Estimates, from a fitted model

Columns: ML-estimated volume per atom [Å³]; ML-estimated thermal conductivity κ [W/(m K)]; ML-estimated melting point [K]
CoHg2Cu: 15.71 35.2 866
CsAlCl6O2F6: 20.5 0.98 362
Ce2Nd3Bi6Ir7: 22.8 1.55 1700
Re6Ti2Se11: 20.0 2.79 1457
Rb2BeCl4: 28.6 0.91 761
KZrAlO4: 14.40 2.76 1887
Sr2MgTi6O6N6: 11.69 3.58 1808
Na7VN4: 14.61 2.98 1113
tetragonal GdRuPb (P4/nmm): 22.4 9.2 1492
CuPrS4: 20.5 1.52 1222
LuMn2O4: 11.78 3.40 1913
Rb2Sc9Mo3: 28.7 6.7 1311
Na2In2As3: 25.3 1.59 1035
InVN3: 12.73 10.8 1418
Cu3P11: 17.82 6.1 1031
Zr6RuP2: 18.93 12.1 2257
Cs2MgO4: 19.41 0.98 992
Zn6Cu3B5PO15: 10.98 3.06 1404
cubic Pr3GaI3 (I4_132): 35.2 1.27 1238
HfZr4SiN4: 13.28 15.9 2777
SrTi(BO3)2: 11.12 4.98 1613
TiHg2Au: 18.50 18.1 1115
VCu2O5: 11.81 2.72 1225
Sr3.8Au0.2Bi3: 36.2 0.62 1464
HoFeSb3: 22.8 4.01 1306
cubic KPbF3 (Pm-3m): 20.1 1.34 921
Sr6H11C6N2Cl13: 17.43 1.07 779
H2C3Se2O4F6: 13.57 1.31 329
Sc4SnS3: 19.29 18.6 2191
RbDyH2S2O9: 13.29 1.21 911
BaLaMgNbO6: 13.13 2.37 2187
W17.82S0.18O49: 13.71 11.5 1751